{"formula": "K3BrS2O6·H2O", "sg": "P-1", "xc": "ML-HSE06 hybrid DFT", "predicted band gap [eV]": 5.62}
{"formula": "LiSiO(OH)3", "sg": "Pc", "xc": "ML-HSE06 hybrid DFT", "predicted band gap [eV]": 7.22}
{"formula": "cesium monoxide", "sg": "Fd-3m", "xc": "ML-HSE06 with spin-orbit coupling", "predicted band gap [eV]": 2.28}
{"formula": "BaCuOSe", "sg": "Cmme", "xc": "ML-HSE06 hybrid DFT", "predicted band gap [eV]": 0.16}
{"formula": "RbCuPaSe3", "sg": "Cmcm", "xc": "ML-HSE06 with spin-orbit coupling", "predicted band gap [eV]": 2.24}
{"formula": "NaMn(SO4)2", "sg": "C2/m", "xc": "ML-HSE06 hybrid DFT", "predicted band gap [eV]": 2.99}
{"formula": "rubidium hexabromoplatinate(IV)", "sg": "Fm-3m", "xc": "ML-HSE06 hybrid DFT", "predicted band gap [eV]": 2.11}
{"formula": "Hf2Nb3Co4CuGe4Si", "sg": "I-4m2", "xc": "ML-HSE06 hybrid DFT", "predicted band gap [eV]": 0.83}